1. BeCr2Ni2Sb2O13 [C2/c], at 300 K: ML-r2SCAN+U isotopically pure lattice thermal conductivity 9 W m⁻¹ K⁻¹
2. Nd2O3 (neodymium oxide) [Ia-3, No. 206], evaluated at temperature T = 300 K: ML-DFT (r2SCAN) isotopically pure lattice thermal conductivity 10 W m⁻¹ K⁻¹
3. BaTaAsO6 [P312], temperature: 300: ML-DFT (r2SCAN) mean κ_lat at 300 K with no phonon–isotope scattering (r2SCAN phonon BTE) 4 W m⁻¹ K⁻¹
4. Ag2MgSnS4 [I-4, No. 82], evaluated at temperature T = 300 K: ML-DFT (r2SCAN) isotopically pure lattice thermal conductivity 0.7 W m⁻¹ K⁻¹
5. RbK2Bi2InS6 [P-3m1, No. 164], temperature: 300: ML-r2SCAN+rVV10 mean κ_lat at 300 K with no phonon–isotope scattering (r2SCAN phonon BTE) 1.6 W m⁻¹ K⁻¹
6. YNbO4 [I41/a], at 300 K: ML-DFT (r2SCAN) isotopically pure lattice thermal conductivity 4 W m⁻¹ K⁻¹
7. Ca18Fe2SbN15 [C2/c, No. 15], evaluated at temperature T = 300 K: ML-DFT (r2SCAN) isotopically pure lattice thermal conductivity 2.4 W m⁻¹ K⁻¹
8. K4OsSe6 [R-3c, No. 167]: ML-DFT (r2SCAN) mean κ_lat at 300 K with no phonon–isotope scattering (r2SCAN phonon BTE) 0.5 W m⁻¹ K⁻¹
9. Be2BiInS5 [Ima2, No. 46]: ML-r2SCAN+rVV10 mean κ_lat at 300 K with no phonon–isotope scattering (r2SCAN phonon BTE) 2.1 W m⁻¹ K⁻¹
10. Ba2Ca3MoWN7 [C2/m, No. 12], temperature: 300: ML-DFT (r2SCAN) mean κ_lat at 300 K with no phonon–isotope scattering (r2SCAN phonon BTE) 2.4 W m⁻¹ K⁻¹
11. NiMn2Ge3(PO4)6 [R3, No. 146], evaluated at temperature T = 300 K: ML-r2SCAN+U isotopically pure lattice thermal conductivity 2.2 W m⁻¹ K⁻¹
12. Zn8In3Ga5O20 [P1, No. 1], evaluated at temperature T = 300 K: ML-DFT (r2SCAN) isotopically pure lattice thermal conductivity 13 W m⁻¹ K⁻¹